amorphous Fe55Ca25P12Si8; ML-r2SCAN (remark: a learned potential made the glass; the modulus is about 15% above a fully relaxed glass's); Young's modulus: 71 GPa
amorphous Ta58Al32Ca10 oxide; ML-r²SCAN+rVV10 (remark: a learned potential made the glass); Young's modulus: 97 GPa
amorphous Si48Hf40Ni12 oxynitride with 50% N; ML-r²SCAN+rVV10 (remark: a learned potential made the glass); Young's modulus: 149 GPa
glassy Ta2O5–TeO2 (37 mol% Ta2O5, 63 mol% TeO2); ML-r²SCAN+rVV10 (remark: a learned potential made the glass); Young's modulus: 68 GPa
amorphous Al71Ge17Si12 oxide; ML-r²SCAN+rVV10 (remark: a learned potential made the glass); Young's modulus: 132 GPa
amorphous Al51Ti32Zr17 oxide; ML-r²SCAN+rVV10 (remark: a learned potential made the glass); Young's modulus: 143 GPa
glassy Ge64Se15As12S9; ML-r²SCAN+rVV10 (remark: a learned potential made the glass); Young's modulus: 54 GPa
glassy Te41As33In16Nb10; ML-r²SCAN+rVV10 (remark: a learned potential made the glass); Young's modulus: 28.1 GPa
a-Ni68Fe22B10; ML-r2SCAN (remark: a learned potential made the glass; the modulus is about 15% above a fully relaxed glass's); Young's modulus: 130 GPa
glassy C59H26Si15 (mass density 1.977 g cm⁻³); ML-r²SCAN+rVV10 (remark: a learned potential made the glass); Young's modulus: 123 GPa
glassy Si0.82Ca0.13B0.05O1.36N0.32; ML-r²SCAN+rVV10 (remark: a learned potential made the glass); Young's modulus: 86 GPa
glassy S59Ge18H16Te7; ML-r²SCAN+rVV10 (remark: a learned potential made the glass); Young's modulus: 15.1 GPa